Machine-learning estimates, not calculations

## BeSe(111)A on top of cubic ZnS(111)A
ML-r2SCAN+rVV10 results
work of separation (WoS): 1.13 J m⁻²

## RbDyO2(0001) on top of Li2Te(111)
ML-r2SCAN+rVV10 results
work of separation (WoS): 0.27 J m⁻²

## P63/mmc Ho(10-11) on Pm-3n Nb3Sn(111)
ML-r2SCAN+rVV10 results
work of separation (WoS): 3.11 J m⁻²

## OsSi(110) on top of As2S3(010)
ML-r2SCAN+rVV10 results
work of separation (WoS): 0.98 J m⁻²

## Cu3Al(100) on top of BaCl2(001)
ML-r2SCAN+rVV10 results
remark: this method failed a lab check: work of separation
work of separation (WoS): 0.46 J m⁻²

## cubic ZnS(110) on top of KH(100)
ML-r2SCAN+rVV10 results
work of separation (WoS): 0.42 J m⁻²

## TaMoN(001) on top of KSmS2(10-11)
ML-r2SCAN+rVV10 results
remark: this method failed a lab check: work of separation
work of separation (WoS): 0.58 J m⁻²

## Ba2ZnN2(110) on top of Ga2Te5(100)
ML-r2SCAN+rVV10 results
work of separation (WoS): 0.5 J m⁻²

## cubic C(111) on top of Li3Sb(111)
ML-r2SCAN+rVV10 results
work of separation (WoS): 1.94 J m⁻²

## FeAl6(001) on top of CaIr2P2(10-10)
ML-r2SCAN+rVV10 results
remark: this method failed a lab check: work of separation
work of separation (WoS): 2.64 J m⁻²

## ZrTe3(001) on top of Nb(110)
ML-r2SCAN+rVV10 results
work of separation (WoS): 1.84 J m⁻²

## FePt(101) on top of CaAgAs(0001)
ML-r2SCAN+rVV10 results
remark: this method failed a lab check: work of separation
work of separation (WoS): 1.29 J m⁻²

## Ti3Se4(10-10) on top of Ti2C(110)
ML-r2SCAN+rVV10 results
work of separation (WoS): 2.41 J m⁻²

## In(110) on top of ThTe(111)
ML-r2SCAN+rVV10 results
work of separation (WoS): 1.93 J m⁻²

## P42/nmc HfO2(001) on I-42d AgInSe2(110)
ML-r2SCAN+rVV10 results
work of separation (WoS): 0.53 J m⁻²

## ZnSiO3(110) on top of Ar(111)
ML-r2SCAN+rVV10 results
work of separation (WoS): 0.17 J m⁻²

## SiTe2(10-10) on top of PbTe(100)
ML-r2SCAN+rVV10 results
remark: this method failed a lab check: work of separation
work of separation (WoS): 0.25 J m⁻²

## P312 SrGeTeO6(0001) on P63/mmc Na3As(0001)
ML-r2SCAN+rVV10 results
work of separation (WoS): 1.44 J m⁻²

## CoSi(111) on top of ZnFe2O4(111)
ML-r2SCAN+rVV10 results
remark: this method failed a lab check: work of separation
work of separation (WoS): 2.54 J m⁻²

## Mo(111) on top of MgPd(100)
ML-r2SCAN+rVV10 results
work of separation (WoS): 3.76 J m⁻²

## FeRh(100) on top of Sr2TiO4(001)
ML-r2SCAN+rVV10 results
remark: this method failed a lab check: work of separation
work of separation (WoS): 1.69 J m⁻²

## P63/mmc AlTi4N3(0001) on Pnma CsPbBr3(010)
ML-r2SCAN+rVV10 results
remark: this method failed a lab check: work of separation
work of separation (WoS): 2.01 J m⁻²

## TiB2(10-11) on top of VS4(010)
ML-r2SCAN+rVV10 results
remark: this method failed a lab check: work of separation
work of separation (WoS): 1.25 J m⁻²

## interface between Ir(001) and ZnF2(100) (rutile type)
ML-r2SCAN+rVV10 results
remark: this method has passed no lab check, and failed one on pairs that react
interfacial cleavage energy: 0.86 J m⁻²